Values estimated by a neural network

Crystal & Symmetry & System & Functional & Result \\
\hline
PbOS & P2$_1$/c & - & ML-r2SCAN+rVV10, without spin-orbit coupling, averaged at 300 K, over all directions & average hole effective mass 0.92 m_e \\
SrCa4(PO4)3Br & P63 & - & ML-r²SCAN & hole effective mass 8.0 m_e \\
SrBi$_2$Sb$_2$O$_9$ & I4/mmm & - & ML-r²SCAN & hole effective mass 2.54 m_e \\
rubidium protactinium niobium oxide Rb$_4$Pa$_3$NbO$_{12}$ & Pmn2$_1$ & - & ML-r²SCAN & hole effective mass 2.16 m_e \\
RbClAs & P6$_3$mc & - & ML-r2SCAN+rVV10 & hole effective mass 1.02 m_e \\
(H$_3$O)$_2$LiAlF$_6$ & C2/m & - & ML-r²SCAN & hole effective mass 12.4 m_e \\
C$_{11}$H$_{10}$AtCl$_3$O & P-1 & - & ML-r2SCAN+rVV10 & hole effective mass 6.6 m_e \\
Mg2TeO5 & C2/c & - & ML-r²SCAN & hole effective mass 3.9 m_e \\
Zn$_2$La$_3$Ti$_3$NbO$_{15}$ & P3c1 & - & ML-r²SCAN & hole effective mass 2.99 m_e \\
Ga$_5$P$_3$Se$_3$ & Pmm2 & carriers: holes & ML-HSE06 with spin-orbit coupling where it matters, averaged at 300 K, over all directions & average effective mass of holes with the HSE06 hybrid functional 0.65 m_e \\
potassium beryllium hydride KBe$_2$H$_5$ & C2 & - & ML-r²SCAN & hole effective mass 1.74 m_e \\
C$_{10}$H$_{10}$CoI & Cmcm & - & ML-r2SCAN+rVV10 & hole effective mass 6.2 m_e \\
Na2U2SiO8F2 & I41/amd & - & ML-r²SCAN & hole effective mass 3.5 m_e \\
SnGeF6 & Cmme & - & ML-r2SCAN+rVV10 & hole effective mass 2.30 m_e \\
In(SeO$_3$)Cl & Pbca & - & ML-r2SCAN+rVV10 & hole effective mass 5.9 m_e \\
strontium yttrium aluminum telluride Sr$_2$YAlTe$_5$ & Cmc2$_1$ & - & ML-r2SCAN+rVV10 & hole effective mass 0.76 m_e \\
La2TaNbSe8 & I-42m & - & ML-r2SCAN+rVV10 & hole effective mass 0.74 m_e \\
BaAgNbS4 & P21/m & - & ML-r2SCAN+rVV10 & hole effective mass 1.43 m_e \\
strontium phosphide SrP$_8$ & P-1 & - & ML-r²SCAN & hole effective mass 0.90 m_e \\
Y$_7$Hf$_4$Mg$_4$ScO$_{24}$ & P4mm & - & ML-r²SCAN & hole effective mass 2.28 m_e \\
K$_2$Cd$_2$Se$_2$S & C2/m & - & ML-r2SCAN+rVV10 & hole effective mass 1.04 m_e \\
AgHgPS$_4$ & I-4 & - & ML-r²SCAN & hole effective mass 1.32 m_e \\
indium rubidium lanthanum bromide InRbLa$_2$Br$_8$ & P-3m1 & - & ML-r2SCAN+rVV10 & hole effective mass 2.87 m_e \\
cesium copper thallium sulfide CsCu$_2$TlS$_2$ & P-43m & - & ML-r2SCAN+rVV10 & hole effective mass 1.16 m_e \\
francium lithium plutonium bromide Fr$_2$LiPuBr$_6$ & Fm-3m & - & ML-r2SCAN+U+rVV10 & hole effective mass 12.7 m_e \\
potassium tin antimonide KSnSb & P6$_3$mc & - & ML-r2SCAN+rVV10 & hole effective mass 0.289 m_e \\
strontium aluminum vanadium oxide Sr$_2$AlVO$_5$ & Ima2 & - & ML-r2SCAN+U & hole effective mass 6.8 m_e \\
Cu4CoGe2S7 & C2 & - & ML-r²SCAN & hole effective mass 1.09 m_e \\
CsAlO2 & Pbca & - & ML-r²SCAN & hole effective mass 6.5 m_e \\
C12H17NO4 & P-1 & - & ML-r2SCAN+rVV10 & hole effective mass 10.4 m_e \\
BaCdNiF6 & P-31c & - & ML-r2SCAN+U & hole effective mass 21.0 m_e \\
potassium protactinium plutonium telluride K$_2$PaPu$_2$Te$_6$ & C2/m & - & ML-r2SCAN+rVV10 & hole effective mass 16.9 m_e \\